Estimates from a network trained on simulations for possibly hypothetical materials (not simulated directly):

N_O in orthorhombic Ba(OH)Br in Pnma, No. 62 was studied in ML-DD-RSH-CAM (remark: further charges may be stable), where its donor level (1+/0) above Ev equals 3.55 eV. Tm on Ca's site in Ca6LaN5 in P63/mcm was studied in ML-hybrid DFT (HSE06) (remark: further charges may be stable; 4f levels left out), where its donor level (1+/0) above Ev equals 1.69 eV. Within ML-r²SCAN+rVV10 with HSE06 band edges, In on Cd's site in AgCd2GaSe4 in I-42m (remark: further charges may be stable) is found to have a donor level (1+/0) above Ev of 1.43 eV. N_O in monoclinic lead titanium oxide (PbTi₂O₆) in C2/m, No. 12 was studied in ML-hybrid DFT (HSE06) (remark: further charges may be stable), where its donor level (1+/0) above Ev equals 1.44 eV. Gd_Ca in monoclinic CaH₂P₂O₇ in C2/c, No. 15 was studied in ML-DD-RSH-CAM (remark: further charges may be stable; 4f levels left out), where its donor level (1+/0) above Ev equals 8.56 eV. Within ML-hybrid DFT (HSE06), Inᵢ in monoclinic indium tantalum oxide (InTaO₄) in P2/c, No. 13 (remark: further charges may be stable) is found to have a donor level (1+/0) above Ev of 4.72 eV. Within ML-hybrid DFT (HSE06), Na_S in tetragonal rubidium sodium vanadium sulfide (RbNa₂VS₄) in I-42m, No. 121 (remark: further charges may be stable) is found to have a donor level (1+/0) above Ev of 1.60 eV. Within ML-hybrid DFT (HSE06), Ni_Ga in orthorhombic CdGaON in Pca2₁, No. 29 (remark: further charges may be stable) is found to have a donor level (1+/0) above Ev of 0.33 eV. Within ML-r²SCAN+rVV10 with HSE06 band edges, Yᵢ in orthorhombic lanthanum yttrium sulfide (LaYS₃) in Cmcm, No. 63 (remark: further charges may be stable) is found to have a donor level (1+/0) above Ev of 1.43 eV. V_F in tetragonal BaCuSeF in P4/nmm, No. 129 was studied in ML-r²SCAN with HSE06 band edges (remark: further charges may be stable), where its donor level (1+/0) above Ev equals 1.72 eV. Within ML-r²SCAN+rVV10 with HSE06 band edges, V_S in orthorhombic AsBiS₃ in Ccc2, No. 37 (remark: further charges may be stable) is found to have a donor level (1+/0) above Ev of 1.09 eV. Within ML-DD-RSH-CAM, V_O in monoclinic PbTi(PO₄)₂ in P2₁, No. 4 (remark: further charges may be stable) is found to have a donor level (1+/0) above Ev of 4.50 eV. Hᵢ in rhombohedral BiSbTe₃ in R3m, No. 160 was studied in ML-hybrid DFT (HSE06) (remark: further charges may be stable), where its donor level (1+/0) above Ev equals 0.59 eV. Zr_Nd in β-RbNdMo₂O₈ was studied in ML-DD-RSH-CAM (remark: further charges may be stable; 4f levels left out), where its donor level (1+/0) above Ev equals 5.61 eV. Within ML-hybrid DFT (HSE06), interstitial Hg in Hg3CdS4 in I-42m (remark: further charges may be stable) is found to have a donor level (1+/0) above Ev of 0.84 eV. Within ML-r²SCAN with HSE06 band edges, Mg_Y in hexagonal barium yttrium magnesium oxide (BaY₆Mg₂O₁₂) in P-6, No. 174 (remark: further charges may be stable) is found to have a donor level (1+/0) above Ev of 0.77 eV. Within ML-r²SCAN with HSE06 band edges, Si_Al in hexagonal aluminum nitride (AlN) in P6₃mc, No. 186 (remark: further charges may be stable) is found to have a donor level (1+/0) above Ev of 5.37 eV. Te on As's site in Sr3As4 in Fdd2 was studied in ML-DD-RSH-CAM (remark: further charges may be stable), where its donor level (1+/0) above Ev equals 0.59 eV. Within ML-hybrid DFT (HSE06), F on O's site in RbK2YV2O8 in P-3m1 (remark: further charges may be stable) is found to have a donor level (1+/0) above Ev of 3.34 eV. Si on Al's site in In3AlSb4 in I-42m was studied in ML-r²SCAN+rVV10 with HSE06 band edges (remark: further charges may be stable), where its donor level (1+/0) above Ev equals 0.84 eV. N_O in orthorhombic Mg₆Si₄Ge₈O₂₁ in C222₁, No. 20 was studied in ML-hybrid DFT (HSE06) (remark: further charges may be stable), where its donor level (1+/0) above Ev equals 0.01 eV. Cl on O's site in Ba5V3O12F in C2/m was studied in ML-hybrid DFT (HSE06) (remark: further charges may be stable), where its donor level (1+/0) above Ev equals 3.35 eV. Oᵢ in triclinic NaPrMoWO₈ in P-1, No. 2 was studied in ML-hybrid DFT (HSE06) (remark: further charges may be stable; 4f levels left out), where its donor level (1+/0) above Ev equals 1.47 eV. Within ML-hybrid DFT (HSE06), V_Sr in rhombohedral strontium palladium fluoride (SrPdF₆) in R-3m, No. 166 (remark: further charges may be stable) is found to have a donor level (1+/0) above Ev of 0.35 eV.